Properties predicted by machine learning for real and hypothetical materials (not calculations).

P63/mmc Ru2B3(10-10) on Fd-3m La2Zr2O7(110) by ML-r2SCAN+rVV10 with HSE06 band edges (remark: this method failed a lab check) => electron barrier 2.07 eV
amorphous Zn88Hf12 oxide by ML-r2SCAN+rVV10 (remark: a learned potential made the glass) => Young's modulus 95 GPa
Bi3Ti–amorphous alumina interface by ML-r2SCAN (remark: a learned potential made the glass; this method failed a lab check) => effective work function 4.23 eV
amorphous Sb9Si14Te77 by ML-r2SCAN (remark: a learned potential made the glass) => static dielectric constant 24.3
Sc3BiS6 [R-3], at 300 K by ML-r2SCAN+rVV10 => isotopically pure lattice thermal conductivity 2.85 W/(m K)
Mn3Co2SnAs3F3 [P3m1] by ML-r2SCAN+rVV10 => shear modulus 25.0 GPa
CuHg2AlS4 [I-4], Si on Al's site by ML-HSE06 (remark: further charges may be stable) => transition level above valence band (+1/0) 1.32 eV
NiRh5Zn4(001) surface [P4/mmm] by ML-r2SCAN => surface energy 2.07 J/m2
body-centered cubic W, dilute-limit Mn incorporation by ML-r2SCAN => heat of solution from its element 0.63 eV
titanium nitride–silicon(001) interface by ML-r2SCAN with HSE06 band edges (remark: this method failed a lab check) => electron barrier 0.59 eV
Si0.66Zr0.34Ox glass by ML-r2SCAN (remark: a learned potential made the glass) => static dielectric constant 7.42
amorphous La59Te32Ga7Ti2 oxide by ML-r2SCAN+rVV10 (remark: a learned potential made the glass) => formation energy -2.74 eV/atom
C3In2N6 [R-3c], 300 K by ML-r2SCAN => isotopically pure lattice thermal conductivity 4.6 W/(m K)
Ga3LuN4 [Cm], interstitial Lu by an ML model of the study of a defect (r2SCAN, against HSE06's band edges) (remark: further charges may be stable) => defect's formation energy in mid-gap, under the growth that favours it 3.38 eV
La2Zn3(010) surface [Cmcm] by ML-r2SCAN => work function 2.55 eV
Al2As4Sr3 [C2/c] by ML-r2SCAN and r2SCAN+rVV10 => static permittivity 15.4
S8W2Y [P213], substitutional P on the S site by ML-r2SCAN with HSE06 band edges (remark: further charges may be stable) => transition level above valence band (+1/0) 0.48 eV
indium phosphide/magnesium selenide heterojunction on InP(001) by ML-HSE06 with spin–orbit coupling (remark: this method failed a lab check) => electron barrier from the first layer into the second 0.79 eV
CrHLaO5 [P21/c] by ML-r2SCAN => hole mass 4.9 m_e
SrZr0.5Ti0.5O3/PbSnO3 on SrHfO3(001) by an ML model of a dielectric-dependent hybrid with spin–orbit coupling (remark: this method failed a lab check) => electron barrier from the first layer into the second -0.76 eV
AcNi2Ge2 [C2/c] by ML-r2SCAN => predicted band gap 0.00 eV
CuGa3PN5 [I-42m], (102) surface by ML-r2SCAN+rVV10 => surface energy 2.24 J/m2
B2Co7U3(20-21) surface [P63/mmc] by ML-PBEsol => surface energy 2.76 J/m2
cubic iron disulfide (100) covered by tetragonal tin dioxide (100) by ML-r2SCAN+rVV10 (remark: this method failed a lab check) => work of separation 1.30 J/m²
N2Sr2Zr [P-3m1], neutral N monovacancy, nitrogen chemical potential at its upper limit by ML-r2SCAN+rVV10 => defect formation energy 3.80 eV
HfZrO4 [C2/m] by ML-HSE06, on the structure from r2SCAN+U => electronic permittivity 3.69
As2CaFe [R3m] by ML-r2SCAN => shear modulus 25.8 GPa
Cd0.8125Mg0.1875S0.0625Te0.9375/cadmium telluride heterojunction on CdTe(001) by ML-HSE06 with spin–orbit coupling (remark: this method failed a lab check) => electron barrier from the first layer into the second -0.08 eV
CdGeS2(120) surface [Pna21] by ML-r2SCAN+rVV10 => ionization energy 5.44 eV
K2O12P4Sr [I-4], interstitial K, growth conditions most conducive to defect formation by ML-r2SCAN with HSE06 band edges (remark: further charges may be stable) => formation energy with Fermi level in mid gap 0.57 eV
amorphous Nd0.7Al0.3O1.5 on GaN by ML-r2SCAN with hybrid band edges (remark: a learned potential made the glass; this method failed a lab check; 4f levels left out) => electron barrier 1.73 eV
Si0.52Y0.38Sc0.1O1.76 glass by ML-r2SCAN (remark: a learned potential made the glass) => formation energy -3.34 eV/atom